Estimated by a model fitted to DFT

1. Na(110) on IrO2(100) (rutile structure): ML-predicted r²SCAN+rVV10 (remark: this method has passed no lab check, and failed one on pairs that react) work of separation 2.31 J m⁻²
2. copper(110) on a molybdenum digermanide (101) substrate: ML-predicted r²SCAN+rVV10 work of separation 3.14 J m⁻²
3. Fm-3m Li2O(111) on P21/c SrBiO3(011): ML-predicted r²SCAN+rVV10 work of separation 0.7 J m⁻²
4. iridium(100) on a zinc tungstate (110) substrate: ML-predicted r²SCAN+rVV10 (remark: this method failed a lab check: work of separation) work of separation 1.93 J m⁻²
5. indium(101) on a NdSF(001) substrate: ML-predicted r²SCAN+rVV10 (remark: this method failed a lab check: work of separation) work of separation 0.56 J m⁻²
6. Fm-3m Th(111) on Cmm2 V2MoO8(010): ML-predicted r²SCAN+rVV10 (remark: this method failed a lab check: work of separation) work of separation 4.2 J m⁻²
7. Pm-3m NbO(100) on Pnma CaH2(001): ML-predicted r²SCAN+rVV10 (remark: this method failed a lab check: work of separation) work of separation 1.59 J m⁻²
8. hexagonal lanthanum(0001) on a Nb₂Se₃(101̄) substrate: ML-predicted r²SCAN+rVV10 work of separation 1.85 J m⁻²